Machine-learning estimates, not calculations

We ran ML-estimated r2SCAN+rVV10 on a film of monoclinic BaBiO3(111) on cubic PbSe(110) and found that its work per unit area to separate the interface into two free surfaces is 0.82 J/m2. When a film of cubic SrPd2(100) on α-NdB3O6(10-1) is calculated with ML-estimated r2SCAN+rVV10 (remark: this method failed a lab check: work of separation), the work per unit area to separate the interface into two free surfaces is 1.18 J/m2. We ran ML-estimated r2SCAN+rVV10 on a film of tetragonal YB4(100) on rhombohedral KNdS2(0001) (remark: this method failed a lab check: work of separation) and found that its work per unit area to separate the interface into two free surfaces is 1.11 J/m2. When a film of NaCl-type ThGe(100) on CsCl-type TbZn(111) is calculated with ML-estimated r2SCAN+rVV10, the work per unit area to separate the interface into two free surfaces is 2.11 J/m2. When Na(110) on NaCl(110) (rock salt structure) is calculated with ML-estimated r2SCAN+rVV10 (remark: this method failed a lab check: a work of adhesion's change between two substrates), the reversible work per unit area to separate the interface into two free surfaces is 0.33 J/m2. When a film of orthorhombic CaAg(001) on fcc Au(111) is calculated with ML-estimated r2SCAN+rVV10, the work per unit area to separate the interface into two free surfaces is 2.38 J/m2. We ran ML-estimated r2SCAN+rVV10 on a Cd(0001) coating on rock salt-structured NaCl(001) (remark: this method failed a lab check: a work of adhesion's change between two substrates) and found that its reversible work per unit area to separate the interface into two free surfaces is 0.29 J/m2. We ran ML-estimated r2SCAN+rVV10 on a film of fcc Al(100) on rock-salt KI(110) (remark: this method failed a lab check: work of separation) and found that its work per unit area to separate the interface into two free surfaces is 0.27 J/m2.